Neural-network predictions

Bi2SbSe5 (space group P-3m1) by ML-r²SCAN+rVV10 -> bulk modulus B0 33.9 GPa
Ca3B3Ge2SbO14 (space group P321, #150) by ML-PBEsol -> bulk modulus B0 113 GPa